{"compound": "Ge9H11NO4S", "space_group": "P21", "method": "ML-hybrid DFT (HSE06)", "estimated band gap [eV]": 3.23}
{"compound": "Cs3V2Ag3Pd3Br18", "space_group": "P-1, no. 2", "method": "ML-hybrid DFT (HSE06)", "estimated band gap [eV]": 1.38}
{"compound": "GdAl2Bi13S12O30", "space_group": "C2/m, no. 12", "method": "ML-hybrid DFT (HSE06)", "estimated band gap [eV]": 2.35}
{"compound": "Ba2Al2Te5", "space_group": "R-3m", "method": "ML-hybrid DFT (HSE06)", "estimated band gap [eV]": 1.21}
{"compound": "Sm3FeSiO7", "space_group": "P63, no. 173", "method": "ML-hybrid DFT (HSE06)", "remark": "4f levels left out", "estimated band gap [eV]": 1.41}
{"compound": "Rb2HfZnHg2S6", "space_group": "Imma, no. 74", "method": "ML-hybrid DFT (HSE06)", "estimated band gap [eV]": 2.27}
{"compound": "LiZrS2", "space_group": "R-3m", "method": "ML-hybrid DFT (HSE06)", "estimated band gap [eV]": 0.00}
{"compound": "Hf2Ir5SiB2", "space_group": "P4/mbm", "method": "ML-hybrid DFT (HSE06)", "estimated band gap [eV]": 0.00}